At the ML-r2SCAN meta-GGA level, LaYInAl (F-43m) shows a theoretical density of 5.64 g cm⁻³.

According to ML-r2SCAN+rVV10, Ag2CdSnS4 (Pm) has a theoretical density of 5.02 g cm⁻³.

At the ML-r2SCAN+rVV10 level, Na3AlBr6 (P2_1/c) shows a theoretical density of 3.57 g cm⁻³.

At the ML-r2SCANh level, Sr8PtGe15O40 (Cm) shows a theoretical density of 5.63 g cm⁻³.